A fitted model's guesses (not calculations):

ML-DFT-HSE06 predicts that HgBeS2 in Cm, No. 8 has an electronic dielectric constant of 6.32.
ML-DFT-HSE06 gives a (100)-oriented surface of LiB5O7(OH)2·H2O in P21/c, No. 14 (from the bulk band edges) an ionization potential of 8.84 eV.
ML-DFT-HSE06 gives Cs2Ni3SnS6 in Pmc21, No. 26 an estimated band gap of 2.45 eV.
ML-DFT-r2SCAN predicts that W3Pt on amorphous ZrO2 with 7 O/nm² between them (remark: a learned potential made the glass; this method failed a lab check) has an effective metal work function of 4.73 eV.